Calculated results with some random noise added

4H-silicon carbide (P6_3mc), P_Si-P_Si / approximate HSE06 / charge-state transition level (1+/0) referenced to the VBM 3.14 eV